Calculated results with some random noise added

Crystal; Space group; System; Functional; Remark; Result
bulk 2H-WSe₂; -; diffusion of interstitial Zr, doubly positive, unpaired electrons: 2; approximate r2SCAN; r2SCAN's barrier changed by -0.15 eV from the smaller supercell to the larger, so it may not be converged in the cell's size; migration barrier in the (0 0 1) plane 1.02 eV
ordered ferroelectric ZrHfO₄; -; diffusion of interstitial B, triply positive; approximate r2SCAN; -; ΔEm ([1 0 0] direction) 1.15 eV
GaSb; F-43m; Be migration by the interstitial mechanism, zinc-blende, charge +2; approximate HSE06; r2SCAN's barrier changed by +0.40 eV from the smaller supercell to the larger, so it may not be converged in the cell's size; three-dimensional migration energy 0.42 eV
Y2O3; Ia-3; Si migration by the vacancy mechanism, bixbyite, on Y's site, paired with a vacancy of Y, charge -2; approximate r2SCAN; -; three-dimensional migration energy 3.11 eV